Estimates, from a fitted model

# ML-estimated band-gap energy [eV]; ML-estimated Vickers hardness [HV]; ML-estimated volume modulus [GPa]; ML-estimated formation enthalpy [eV/atom]; ML-estimated Young's modulus [GPa]
hexagonal BaLaN₇Si₄ (space group #186) | 4.71 1699 168 -1.46 257
Ta₀.₀₈AgBi₀.₉₂O₂ | 2.46 244 58 -0.96 56
Au₄K₂MnS₄ | 1.88 119 28.3 -0.62 29.6
CN₆Pr₂Si₄ | 3.52 1774 153 -1.34 253
Cs₂Ge₈Se₂Te₇ | 0.85 147 23.8 -0.37 32.3
LiSb | 0.57 143 28.8 -0.44 37.3
Cl₃H₆IN₂ | 3.29 55 10.1 -0.27 12.4
Sn₄P₂.₃₈₅Mg₀.₂₆₅ | 0.70 269 50 -0.17 75